# Machine-learning estimates for possibly hypothetical materials (not calculations)

ML-r2SCAN run on Ca2Pt3Ga4La (No. 115) finished: imaginary dielectric function ε2 (interband only) at 1.5 eV = 21.2
ML-r2SCAN run on Ti2VInC (No. 123) finished: imaginary dielectric function ε2 (interband only) at 1.5 eV = 20.3